Estimates for ideal, clean interfaces

ML-predicted r²SCAN+rVV10 run on P63/mmc MnBi(10-10) on Im-3m Ir3Ge7(110) finished: work of separation per unit area = 1.86 J/m²
ML-predicted r²SCAN+rVV10 run on Fd-3m TiW (100) [bcc (100)] with an I4/mcm Mo5Si3 (110) overlayer finished: work of separation per unit area = 4.37 J/m²
ML-predicted r²SCAN+rVV10 run on Fm-3m GeTe (110) with a Pnma LaYO3 (110) overlayer finished: work of separation per unit area = 0.7 J/m²
ML-predicted r²SCAN+rVV10 run on Pa-3 RuSe2(100) on Fd-3m MgAl2O4(100) finished: work of separation per unit area = 1.5 J/m²
ML-predicted r²SCAN+rVV10 run on Li (110)–NiSi2 (111) interface (remark: this method has passed no lab check, and failed one on pairs that react) finished: interface separation energy = 2.22 J/m²
ML-predicted r²SCAN+rVV10 run on Pn-3m Cu2O (110) with a P21/m HfS3 (001) overlayer finished: work of separation per unit area = 1.09 J/m²
ML-predicted r²SCAN+rVV10 run on I-42d CuGaSe2 (110) with a P21/c NdS2 (100) overlayer finished: work of separation per unit area = 0.7 J/m²
ML-predicted r²SCAN+rVV10 run on P63mc MoN (11-20) with a Fm-3m Co2FeAl (110) overlayer finished: work of separation per unit area = 3.29 J/m²
ML-predicted r²SCAN+rVV10 run on I-4 Cu2ZnSnS4(100) on Fm-3m KH(100) finished: work of separation per unit area = 0.51 J/m²
ML-predicted r²SCAN+rVV10 run on P21/m MoTe2(001) on Cmce Ga(111) finished: work of separation per unit area = 0.63 J/m²
ML-predicted r²SCAN+rVV10 run on C2/c LaNbO4 (110) with an Im-3m W (100) overlayer (remark: this method failed a lab check: work of separation) finished: work of separation per unit area = 1.75 J/m²
ML-predicted r²SCAN+rVV10 run on Fm-3m BaS (100) with a R-3m BaSiF6 (10-10) overlayer finished: work of separation per unit area = 0.31 J/m²